compound  space group  system  method  remark  result
monoclinic Cs$_4$S$_{21}$Sc$_{14}$  C2/m, monoclinic  -  ML-r²SCAN+rVV10  without LO-TO splitting  highest Γ-point phonon frequency 378 1/cm
amorphous Sb34Ga23Te43  -  -  ML-r2SCAN meta-GGA  a learned potential made the glass  DC dielectric constant 29
monoclinic tantalum diarsenide (100)/cubic strontium titanate (100) stack  -  -  ML-r²SCAN+rVV10 with HSE06 band edges  this method failed a lab check  electron injection barrier 0.3 eV
triclinic O$_{10}$SnTi$_4$  P-1, triclinic  -  ML-r²SCANh  -  E$_{form}$ -3.1 eV atom⁻¹
(100) monoclinic Bi$_5$La$_3$O$_{12}$ surface  C2/m, monoclinic  -  ML-r²SCAN+rVV10  -  surface energy per unit area 0.4 J/m2
hexagonal LaZn$_5$(10-10)/NaCl-type magnesium telluride (100) stack  -  -  ML-r²SCAN+rVV10 with HSE06 band edges  this method failed a lab check  electron injection barrier 0.2 eV
P63/mmc PdTe(0001) on P4/nmm ZrSiSe(001)  -  -  ML-r²SCAN+rVV10  this method failed a lab check  separation work 0.5 J/m2
cubic AcLi$_3$S$_6$Y$_2$  F-43c, cubic  -  ML-r²SCAN, without spin-orbit coupling, over all directions  -  electron band mass 0.6 m_0
cubic N$_4$Th$_2$Ti  Fd-3m, cubic  -  ML-r²SCAN, quasi-harmonic to first order  -  average linear CTE at 300 K (r2SCAN) 7 ×10⁻⁶ K⁻¹
amorphous germanium-silicon-selenium (37 at.% Ge, 5 at.% Si and 58 at.% Se)  -  -  ML-r²SCAN+rVV10  a learned potential made the glass  formation energy -0.2 eV atom⁻¹
Ra3ZnSb2O9  C2/c  (021) surface, from the bulk band edges  ML-r²SCAN+U  -  valence band maximum below the vacuum level 5.2 eV
tetragonal Cr$_3$InPt$_{12}$  P4/mmm, tetragonal  -  ML-r2SCAN meta-GGA  -  shear modulus 84 GPa